ML estimates for materials that may not exist (not simulated directly):

K2Rb3Al3Cu4P10O36 (#11); ML-r²SCAN; low-frequency dielectric constant 7
Mg3Be9B2As3N7 (#11); ML-r²SCAN; hole effective mass 0.5 mₑ
Cr5GeMoO16 (#10), neutral vacant germanium site, under germanium-rich conditions; ML-r²SCAN+U; formation enthalpy 7.1 eV
Bi4Cu4S9 (Pnma), N on S's site, in the growth that favours it most; ML-r²SCAN with HSE06 band edges (remark: further charges may be stable); defect formation energy with E_F halfway between the VBM and CBM 2.7 eV
Zr3Ge(001) surface (#86); ML-r²SCAN+rVV10; vacuum work function 3.9 eV
ZrGeO4 (zirconium germanate) (#65), substitutional barium impurity at the germanium site; an ML model of the study of a defect (r²SCAN, against HSE06's band edges, with one trapped carrier's self-interaction removed) (remark: further charges may be stable); defect formation enthalpy at mid-gap E_F under the growth conditions most favourable to the defect 5.8 eV
SrLaAl4(01-15) surface (#166); an ML model of the study of adsorption in HSE06+D4 (starting from r²SCAN's structures); E_ads(H) from HSE06+D4 -0.7 eV
Pd (Fm-3m), dilute As solute; ML-r²SCAN; heat of solution with respect to the pure elemental solute -1.0 eV